Estimates, from a fitted model

For each compound: ML-estimated atomic volume [Å³]; ML-estimated bulk modulus B [GPa]; ML-estimated formation enthalpy [eV atom⁻¹]
Co2P4Pb3O16 = 13.05 59 -2.1
Y0.49Sm0.21Pb0.045Ca0.255NiO3 = 10.66 184 -2.4
CoGeAg4O4F3 = 13.46 84 -1.2
CsEuCO5 = 15.93 51 -2.3
Co2N0.85C0.15 = 9.46 228 0.04
KInO2 = 14.34 98 -1.9
La2CuO3F2 = 13.57 109 -3.3
Zr7Te16 = 29.6 30.0 -1.0